Predictions of a model fitted to DFT for materials that may not exist (not simulated directly).

crystal	space group	system	method	remark	result
amorphous Si75Al25 oxynitride with 60% N	-	-	ML-r²SCAN+rVV10	a learned potential made the glass	elastic modulus 190 GPa
(110)-oriented Sr2CaMoN4 surface	Pmn21, #31	-	ML-r2SCAN	-	surface energy 0.73 J/m^2
amorphous CaO-SiO2 (44 mol% SiO2, balance CaO)	-	-	ML-r²SCAN with HSE06's shift	a learned potential made the glass; this method failed a lab check	predicted Tauc-plot optical bandgap 6.07 eV
RbTaTeO6	P-31c, #163	-	ML-r2SCAN	-	electronic contribution to the dielectric constant from r2SCAN 3.16
Zn(0001) on AlPO4(10−12) (berlinite structure)	-	-	ML-r²SCAN+rVV10 with HSE06 band edges	-	Schottky barrier to the conduction band 2.43 eV
La3CuSe6	P21/m	Br on Se's site	ML-HSE06	further charges may be stable	acceptor level (0/-1) above E_v 1.12 eV
cubic Ca(110)/4H SiC(11-20) interface	-	-	ML-r²SCAN+rVV10 with HSE06 band edges	this method failed a lab check	Schottky barrier to the conduction band 1.84 eV
Pt5Ga3 contact to AlN(000-1)	-	-	ML-r2SCAN	-	energy per unit interface area 1.58 J/m^2
YSeF	P4/nmm	(101) surface	ML-r2SCAN	-	surface energy 0.74 J/m^2
(011)-oriented Pd2Au3In surface	Fddd, #70	-	ML-r2SCAN	-	E_vac − E_F 4.79 eV
HgZnAs4	Pc	-	an ML model of an optimally tuned hybrid with spin-orbit coupling	-	predicted band gap E_g 1.13 eV
tetragonal CuAu(110)/hexagonal AlN(10-10) interface, fit 2	-	-	ML-r²SCAN+rVV10 with HSE06 band edges	this method failed a lab check	Schottky barrier to the conduction band 3.24 eV
largely disordered SrZr on top of a-ZrO2	-	-	ML-r2SCAN	a learned potential made the glass	work of adhesion W_ad for rigid separation 3.89 J/m^2
Ru2B3 contact to O-terminated diamond(100)	-	-	ML-r²SCAN with HSE06 band edges	this method failed a lab check	Schottky barrier to the conduction band 3.25 eV
ZrRuSi on ZnO(10-10)	-	-	ML-r2SCAN	-	energy per unit interface area -0.93 J/m^2
NaBiW2O8	I-4, #82	-	ML-r²SCAN+rVV10	-	shear modulus μ 34.3 GPa
1L-BiOBr on a HfN(100) electrode	-	-	ML-r²SCAN+rVV10	-	work of adhesion W_adh for rigid separation 0.97 J/m^2
InAs/InxGa1−xP (x = 0.9375) grown on ZnTe(001)	-	-	ML-HSE06 + SOC	this method failed a lab check	barrier height for electrons going from the first layer to the second layer 0.47 eV
amorphous Si79P12Ir9 oxide	-	-	ML-r²SCAN with HSE06's shift	a learned potential made the glass; this method failed a lab check	predicted Tauc-plot optical bandgap 5.65 eV
amorphous Si0.52Sc0.29Al0.13La0.06O1.05N0.47	-	-	ML-r2SCAN	a learned potential made the glass	formation energy E_f -2.59 eV atom⁻¹
RaV3FeTeO12	Cm, #8	Te-on-vanadium antisite, Δμ at the growth limit of lowest defect ΔH_f	ML-r²SCAN with HSE06 band edges	further charges may be stable	defect formation energy E^f for a mid-gap Fermi level 0.86 eV
(213)-oriented SrTh5Sb3 surface	I4/mmm, #139	-	ML-r²SCAN+rVV10	-	surface energy 1.14 J/m^2
amorphous Zn0.78Sn0.22O0.92N0.2	-	-	ML-r²SCAN+rVV10	a learned potential made the glass	density (d) 5.91 g/cm^3
GaSiAsSe	P-6m2, #187	-	ML-vdW-DF3-opt2	-	predicted band gap E_g 0.60 eV
K3NbSe4	Pnma	Ti on Nb's site	ML-r²SCAN+rVV10 with HSE06 band edges	further charges may be stable	acceptor level (0/-1) above E_v 0.81 eV
ZnGaAlS4	I-4, #82	-	ML-HSE06	-	high-frequency relative permittivity 4.91
ZnIn2Se4	Fd-3m	Se vacancy	ML-HSE06	further charges may be stable	donor level (+1/0) above E_v 1.26 eV
tetragonal ZnSiAs2(110)/cubic BaSnO3(100) heterojunction	-	-	ML-r²SCAN+rVV10 with HSE06 band edges	-	barrier height for holes going from the film to the substrate 2.42 eV
amorphous Hf0.7Y0.3O1.59N0.18 on SiGe	-	-	ML-r²SCAN with hybrid band edges	a learned potential made the glass; this method failed a lab check	electron barrier height 1.88 eV
Ti15Ge15H34S4O4	C2, #5	-	ML-HSE06	-	predicted band gap E_g 0.65 eV
(110)-oriented SrGd2TiO6 surface	Cmc21, #36	-	ML-r2SCAN	-	valence band maximum below the vacuum level 5.28 eV
amorphous S78Sb13Si9	-	-	ML-r²SCAN+D3	a learned potential made the glass	predicted bandgap without tail states 1.91 eV